Approximate values from a learned model for materials that may not exist.

monolayer MoSSe (Se side down) in contact with Mg(0001); ML-r²SCAN+rVV10 with HSE06 band edges (remark: this method failed a lab check); n-type barrier height 0.6 eV
a-SiO₂–crystalline V₃HfN₄ interface; ML-r²SCAN (remark: a learned potential made the glass; this method failed a lab check); effective workfunction Φ_eff 3.6 eV
YScTe₃ [R-3, rhombohedral]; ML-r²SCAN+rVV10; bulk modulus B0 47 GPa
FeZn₁₅ [P-6m2, hexagonal], neutral zinc-site vacancy, Zn-rich; ML-r²SCAN; E_form 0.2 eV
Zr [P6/mmm, hexagonal], dilute limit of Si doping; ML-r²SCAN; solution enthalpy referenced to the pure solute element -1.0 eV
Sc₃BO₆ [Pnma, orthorhombic]; ML-r²SCAN (remark: without LO-TO splitting); highest Γ-point phonon frequency 1016 cm^-1
Sr₂SnC₃ [Pmm2, orthorhombic]; ML-r²SCAN+rVV10; estimated bandgap energy 0.0 eV
Al0.25Ga0.75N/In0.125Al0.5Ga0.375N on GaN(10−10); ML-HSE06 + spin-orbit coupling (remark: this method failed a lab check); conduction band offset (In₀.₁₂₅Al₀.₅Ga₀.₃₇₅N relative to Al₀.₂₅Ga₀.₇₅N) -0.1 eV
YBiO₄ [P2/c, monoclinic], arsenic atom occupying an oxygen lattice site; ML-HSE06 (remark: further charges may be stable); (+/0) charge transition level above the VBM 2.1 eV
ZnTiO₃(10−14) (ilmenite type) with a Pb(001) overlayer; ML-r²SCAN+rVV10 (remark: this method failed a lab check); work of interfacial separation per unit area 0.4 J/m2
Pt2Sb2Cd [R-3m]; ML-r²SCAN; bulk modulus B0 109 GPa
Sr₂CuTaS₅ [Cmc2₁, orthorhombic]; ML-r²SCAN; bulk modulus B0 49 GPa
Cr [Fd-3m, cubic]; ML-r²SCAN; estimated bandgap energy 0.0 eV
amorphous Zn₀.₆₄Hf₀.₃₆O₀.₅₄N₀.₅₄; ML-r²SCAN (remark: a learned potential made the glass); ε(0) 19
KHoS₂(0001) [R-3m]/TbHg(100) [Pm-3m]; ML-r²SCAN+rVV10 (remark: this method failed a lab check); interface separation energy 0.3 J/m2
BiZr₃₁O₆₄ [Amm2, orthorhombic]; ML-HSE06; estimated bandgap energy 1.9 eV
EuCuOSe [P4/nmm]; ML-r²SCAN; modulus of rigidity 33 GPa
YTe/ZnO(000-1) interface; ML-r²SCAN; interfacial energy -3.1 J/m2
amorphous TiO₂-Bi₂O₃-ZrO₂ (molar ratio 67.9:21.2:10.9); ML-r²SCAN+rVV10 (remark: a learned potential made the glass); formation energy per atom (E_form) -2.7 eV atom⁻¹
Sr₃SnTeS₃ [Cm, monoclinic], neutral tellurium-site vacancy, Te-rich; ML-r²SCAN; E_form 3.0 eV
monolayer GaS in contact with Ta(111); ML-r²SCAN+rVV10; rigid work of separation 5.8 J/m2
amorphous Ti₀.₆₁Si₀.₃₉O₀.₂₉N₁.₁₄; ML-r²SCAN (remark: a learned potential made the glass); ε(0) 22
BaPbNi₅O₉ [P2₁/c, monoclinic], nickel self-interstitial; ML-HSE06 (remark: further charges may be stable); (+/0) charge transition level above the VBM 1.5 eV
amorphous Te85Si15 oxide; ML-r²SCAN+rVV10 (remark: a learned potential made the glass); Young's modulus 47 GPa